Within ML-r2SCAN+rVV10, SrYTeAs3Se4 (P3m1) is found to have a formation energy E$_f$ calculated with spin–orbit coupling (SOC) of -1.1 eV atom⁻¹.
Within ML-r2SCAN+rVV10, Ba4S3F2 (C2/m) is found to have a formation energy E$_f$ calculated with spin–orbit coupling (SOC) of -3.0 eV atom⁻¹.
Co12Pd17 (I-43m) was studied in ML-DFT-r2SCAN, where its formation energy E$_f$ calculated with spin–orbit coupling (SOC) equals 0.0 eV atom⁻¹.
Sn$_2$GaHf$_6$ (P-62m) was studied in ML-DFT-r2SCAN, where its formation energy E$_f$ calculated with spin–orbit coupling (SOC) equals -0.4 eV atom⁻¹.
CrAsP$_2$O$_8$ (P2$_1$/m) was studied in ML-r2SCAN+U, where its formation energy E$_f$ calculated with spin–orbit coupling (SOC) equals -2.2 eV atom⁻¹.
Within ML-r2SCAN+rVV10, AlLaSe$_2$ (R3m) is found to have a formation energy E$_f$ calculated with spin–orbit coupling (SOC) of -1.5 eV atom⁻¹.
TiSi$_8$N$_{12}$ (Pm) was studied in ML-DFT-r2SCAN, where its formation energy E$_f$ calculated with spin–orbit coupling (SOC) equals -1.3 eV atom⁻¹.
Within ML-DFT-r2SCAN, Ir$_8$Ga$_2$Al$_2$Y$_5$ (P2$_1$/c) is found to have a formation energy E$_f$ calculated with spin–orbit coupling (SOC) of -0.9 eV atom⁻¹.
IrAgK$_2$Cl$_6$ (R-3) was studied in ML-r2SCAN+rVV10, where its formation energy E$_f$ calculated with spin–orbit coupling (SOC) equals -1.4 eV atom⁻¹.
Within ML-DFT-r2SCAN, InMo$_3$U$_2$ (P6$_3$/mmc) is found to have a formation energy E$_f$ calculated with spin–orbit coupling (SOC) of 0.0 eV atom⁻¹.
Within ML-DFT-r2SCAN, Au$_{14}$AgSi (Amm2) is found to have a formation energy E$_f$ calculated with spin–orbit coupling (SOC) of 0.0 eV atom⁻¹.
Within ML-r2SCAN+rVV10, InCu$_2$SbAs (P2$_1$/m) is found to have a formation energy E$_f$ calculated with spin–orbit coupling (SOC) of 0.0 eV atom⁻¹.